Within ML-HSE06 with spin–orbit coupling, the AlxGa1−xN (x = 0.625)/AlxIn1−xN (x = 0.4375) heterojunction (substrate: GaN(0001)) (remark: this method failed a lab check) is found to have an electron barrier from the first layer into the second of -1.4 eV.
amorphous 93Ta2O5-7La2O3 (mol%) was studied in ML-r2SCAN+rVV10 (remark: a learned potential made the glass), where its density equals 7.4 g/cm³.
OsRuTe2S2 (Pc) was studied in ML-r2SCAN+rVV10, where its bulk modulus equals 156 GPa.
A H interstitial defect in PtP2 (I4mm) (in the growth that favours it most) was studied in ML-r2SCAN with HSE06 band edges (remark: further charges may be stable), where its formation energy with Fermi level in mid gap equals 2.1 eV.
Within ML-r2SCAN, a neutral vacancy on the Pr sublattice in C15 Os2Pr (Pr-rich) is found to have a formation energy of 3.1 eV.
Pnnm Pd2B(101) on Fm-3m CdO(100) was studied in ML-r2SCAN+rVV10 with HSE06 band edges (remark: this method failed a lab check), where its electron barrier equals -0.7 eV.
Within ML-r2SCAN, amorphous 59.5SnO2-29.7ZnO-8.2MgO-2.6In2O3 (mol%) (remark: a learned potential made the glass) is found to have a static dielectric constant of 14.
Within ML-r2SCAN, In11CoMg (C2/m) is found to have a predicted band gap of 0.0 eV.
Within ML-r2SCAN+D3, amorphous Ge26As34S40 (remark: a learned potential made the glass) is found to have a formation energy of -0.1 eV/atom.
Pm-3n V3Sn(100) on I-42d CuBS2(101) was studied in ML-r2SCAN+rVV10 with HSE06 band edges (remark: this method failed a lab check), where its electron barrier equals 1.3 eV.
monolayer α-In2Se3 (octahedral In down) on Cd(0001) was studied in ML-r2SCAN+rVV10, where its unrelaxed work of separation equals 0.6 J/m².
The (001) face of ZnSeO3 (P-1) (from the bulk band edges) was studied in ML-r2SCAN+rVV10, where its ionization energy equals 6.8 eV.
FeLaTe3 (Pnma) was studied in ML-r2SCAN+U, where its hole mass equals 0.6 m_e.
Within ML-r2SCAN, quasi-harmonic to first order, Lu3CaN4 (R-3m) is found to have a mean linear thermal expansion at 300 K by r2SCAN of 9 10⁻⁶/K.
the LaScO3/KxNa1−xNbO3 (x = 0.5) heterojunction (substrate: GdScO3(001)) was studied in an ML model of a dielectric-dependent hybrid with spin–orbit coupling (remark: this method failed a lab check), where its electron barrier from the first layer into the second equals -3.2 eV.
BiAlV2O8 (P-3m1) was studied in ML-r2SCAN, where its mean lattice thermal conductivity with one isotope of each element at 300 K by the Boltzmann equation in r2SCAN equals 2.9 W/(m K).
In2Ag4AuSi3 (Pm) was studied in ML-r2SCAN, where its plasma frequency equals 5.1 eV.
Within ML-HSE06, NbHf2Gd3SrO12 (C2/m) is found to have an electronic permittivity of 4.2.
Within ML-r2SCAN+rVV10, C6S4N3O8 (P2/c) is found to have a shear modulus of 8 GPa.
Within ML-r2SCAN+U+rVV10, Rb2CdBr4 (Pnma) is found to have a hole mass of 2.4 m_e.
Within an ML model of an optimally tuned hybrid with spin-orbit coupling, BaMg2Cr2S6 (P-4) is found to have a predicted band gap of 2.8 eV.
Ta2Se/Si(111), with Li segregated at the interface was studied in ML-r2SCAN with HSE06 band edges (remark: this method failed a lab check), where its electron barrier equals 0.4 eV.
C4H6N6O5 (P2_1) was studied in ML-r2SCAN+rVV10, where its formation energy equals -0.2 eV per atom.
Within ML-r2SCAN, a neutral vacancy on the Ge sublattice in GeSi64 (P-43m) (Ge-rich) is found to have a formation energy of 1.3 eV.